{"compound": "monoclinic Y7Al7H14C12O23", "space_group": "C2/c", "method": "ML-r²SCAN", "isotope-pure κ_ph at room temperature, averaged over directions (BTE, r2SCAN) [W/mK]": 3.5}
{"compound": "K2HgSe2", "space_group": "I4/mmm", "system": "temperature: 300", "method": "ML-r²SCAN+rVV10", "isotope-pure κ_ph at room temperature, averaged over directions (BTE, r2SCAN) [W/mK]": 1.39}
{"compound": "MgCd2S3", "space_group": "Cmc21", "system": "at 300 K", "method": "ML-r²SCAN+rVV10", "lattice thermal conductivity κ_pure of isotopically pure material [W/mK]": 6.3}
{"compound": "CsH2PO4", "space_group": "P-1", "system": "at 300 K", "method": "ML-r²SCAN", "lattice thermal conductivity κ_pure of isotopically pure material [W/mK]": 0.88}